Machine-learning estimates, not calculations

Cmcm YGe3(010) on P63/mmc Ru(0001) / ML-r²SCAN+rVV10 / work of separation 4.12 J/m²
Nb₄O₅(100) [P4₂/nmc] deposited on CdS(110) [F-43m] / ML-r²SCAN+rVV10 (remark: this method failed a lab check: work of separation) / work of separation 1.87 J/m²
Ni₅Ge₃(100) [C2] deposited on LaS(100) [Fm-3m] / ML-r²SCAN+rVV10 / work of separation 2.08 J/m²
Ta₃Al₂C(100) [P4₁32] deposited on Nb₃Pt(100) [Pm-3n] / ML-r²SCAN+rVV10 / work of separation 4.75 J/m²